Estimates, from a fitted model

Each compound, then its ML-estimated highest optical phonon frequency [THz]
Sr3Nb2ZnO9: 24.7
KHCl2: 39.2
Fe1.98Ge0.02O3: 19.3
CrSnTe3: 7.48